Crystal, Theory, Remark, Valence offset (film less substrate) [eV]
P-4m2 AlInP2(100) [zincblende (110)] on Fd-3m MgAl2O4(110), ML-r2SCAN+rVV10 with HSE06 band edges, -, 3.5
"KErS2(10-14) [R-3m]/gallium arsenide (111)B [F-43m] heterojunction, lattice match 2", ML-r2SCAN+rVV10 with HSE06 band edges, 4f levels left out, -1.7
copper zinc germanium sulfide (001) [I-42m]/cuprous oxide (111) [Pn-3m] heterojunction, ML-r2SCAN+rVV10 with HSE06 band edges, -, -0.1
yttrium oxide (110) [Ia-3]/AgIn5Se8(001) [P-42m] heterojunction, ML-r2SCAN+rVV10 with HSE06 band edges, -, -0.8
cadmium diphosphide (110) [Pna2_1]/barium titanate (100) [P4mm] heterojunction, ML-r2SCAN+rVV10 with HSE06 band edges, -, 2.4
Cu2CdSiTe4(110) [I-42m]/SrMg2As2(10-11) [P-3m1] heterojunction, ML-r2SCAN+rVV10 with HSE06 band edges, -, -0.2
calcium monophosphide (10-10) [P-62m]/neodymium(III) sulfide (100) [Pnma] heterojunction, ML-r2SCAN+rVV10 with HSE06 band edges, 4f levels left out, 1.3
Pb2OClF(010) [Cmme]/indium oxide (100) [Ia-3] heterojunction, ML-r2SCAN+rVV10 with HSE06 band edges, -, 0.8